Values estimated by a neural network for known or invented materials.

We ran ML-r2SCAN+rVV10 on cubic Co<sub>2</sub>MnSn (110) on a cubic Si (111) substrate, coincidence cell 3 (remark: this method failed a lab check) and found that its W<sub>sep</sub> is 3.11 J/m2.
When a-Zn<sub>11</sub>B<sub>16</sub>P<sub>73</sub> (at.%) is calculated with ML-r2SCAN meta-GGA (remark: a learned potential made the glass; the modulus is about 15% above a fully relaxed glass's), the E-modulus is 66 GPa.
We ran ML-r2SCAN with HSE06 band edges on ScGe on H-terminated diamond(001) (remark: this method failed a lab check) and found that its Schottky barrier Φ<sub>n</sub> is 4.52 eV.
We ran ML-r2SCAN meta-GGA on a-Ge<sub>13</sub>Si<sub>19</sub>Sb<sub>7</sub>Te<sub>61</sub> (at.%) (remark: a learned potential made the glass) and found that its low-frequency dielectric constant is 17.1.
We ran ML-r2SCAN+rVV10 on tetragonal CaWO<sub>4</sub> (112) on a cubic InSb (110) substrate (remark: this method failed a lab check) and found that its W<sub>sep</sub> is 0.42 J/m2.
We ran ML-RPBE on a (211)-oriented surface of cubic BaLa<sub>3</sub>Zn<sub>4</sub> (#229) and found that its E<sub>ads</sub>(H) from RPBE is -0.49 eV.
When tetragonal CsCeNb<sub>2</sub>O<sub>7</sub> (#123) is calculated with ML-r2SCAN+U, with HSE06's ε∞, the static relative permittivity is 60.1.
We ran ML-r2SCAN+rVV10 with HSE06 band edges on a cubic Pt (100)/tetragonal CaHCl (001) stack (remark: this method failed a lab check) and found that its Schottky barrier Φ<sub>n</sub> is 2.55 eV.